Compound, Space group, Theory, Result
tetragonal magnesium mercury beryllium selenide Mg2HgBe2Se5, I-4m2, ML-r2SCAN+rVV10 and r2SCAN, magnitude of dh 0.12 pC/N
cubic francium indium chromium selenide FrInCr4Se8, F-43m, ML-r2SCAN and HSE06, maximum effective transverse piezoelectric stress constant of a clamped thin film 0.078 C/m2